Machine-learning estimates, not calculations

Compound	Theory	Remark	Ideal work of separation [J m⁻²]
rhombohedral Bi$_{3}$Se$_{4}$(0001) deposited on orthorhombic Cu$_{2}$GeTe$_{3}$(101)	ML-r2SCAN+rVV10	-	0.55
cubic Cs(110) deposited on hexagonal Tm(0001)	ML-r2SCAN+rVV10	-	0.67
hexagonal CuS(0001) deposited on orthorhombic AuSn$_{4}$(010)	ML-r2SCAN+rVV10	-	0.87
Fm-3m Fe3Al(100) on Cmcm NiB(010)	ML-r2SCAN+rVV10	-	4.35
P63/mmc Ti(0001) on Fm-3m ZrO2(111)	ML-r2SCAN+rVV10	this method failed a lab check: work of separation	2.76
orthorhombic Y$_{3}$Ge$_{4}$(001) deposited on trigonal Sc$_{2}$C(01-11)	ML-r2SCAN+rVV10	-	1.9
Pnma Ni2Si(101) on P63/mcm Ti5Si3(10-11)	ML-r2SCAN+rVV10	-	4.21
cubic Mg$_{2}$GeO$_{4}$(110) deposited on hexagonal CuAlO$_{2}$(10-10)	ML-r2SCAN+rVV10	-	1.01
La$_{2}$SiO$_{5}$(100) with a TiAl(101) overlayer	ML-r2SCAN+rVV10	this method failed a lab check: a work of adhesion's change between two substrates	1.39
tetragonal Pd$_{4}$Se(100) deposited on monoclinic InGa$_{3}$N$_{4}$(010) [wurtzite (11-20)]	ML-r2SCAN+rVV10	this method failed a lab check: work of separation	2.59
cubic TbHg(100) deposited on trigonal Ti$_{6}$O(0001)	ML-r2SCAN+rVV10	-	3.25
cubic NbRh$_{3}$(110) deposited on orthorhombic BaB$_{2}$Se$_{6}$(001)	ML-r2SCAN+rVV10	this method failed a lab check: work of separation	2.18
C2/m CuAl(11-2) on P-3m1 CaCd2Sb2(01-11)	ML-r2SCAN+rVV10	this method failed a lab check: work of separation	1.28
I4/mmm TiAl3(101) on I4/mcm CuAl2(211)	ML-r2SCAN+rVV10	-	2.96
Fm-3m Ni(100) on P63/mmc NbSe2(0001)	ML-r2SCAN+rVV10	-	2.1
cubic Pb(110) deposited on tetragonal Mo$_{3}$B$_{2}$(201)	ML-r2SCAN+rVV10	-	2.07
P4/mbm Mo3B2(110) on P63/mmc Ru(10-11)	ML-r2SCAN+rVV10	-	6.12
cubic SrTiO$_{3}$(100) deposited on trigonal SrSb$_{2}$O$_{6}$(10-12)	ML-r2SCAN+rVV10	-	1.35
cubic YH$_{2}$(111) deposited on cubic C(111)	ML-r2SCAN+rVV10	this method failed a lab check: work of separation	4.25
I4/mcm Hf2Ge(211) on Pm-3m BaNbO3(100)	ML-r2SCAN+rVV10	-	2.05
Ti-terminated Ti$_{2}$SC(0001) with a Nb(110) overlayer	ML-r2SCAN+rVV10	this method has passed no lab check, and failed one on pairs that react	4.22
orthorhombic Cr$_{3}$C$_{2}$(001) deposited on hexagonal Ru(0001)	ML-r2SCAN+rVV10	-	5.28
cubic LiZnP(110) deposited on tetragonal AgInS$_{2}$(110)	ML-r2SCAN+rVV10	-	1.37
P63/mmc Ti(0001) on Pm-3m ZrIr3(100)	ML-r2SCAN+rVV10	-	6.76